Estimated by a model fitted to DFT

Q: What does estimated HSE06 give for a nearest-neighbor pair of an aluminum vacancy and iron at an aluminum site in wurtzite AlN?
A: The binding energy evaluated at the valence band's top is -0.23 eV.

Q: What does ML-HSE06 give for one Be atom in an interstitial position adjacent to the O vacancy in beta-Ga2O3 [C2/m]?
A: The neutral complex dissociation energy is 0.51 eV.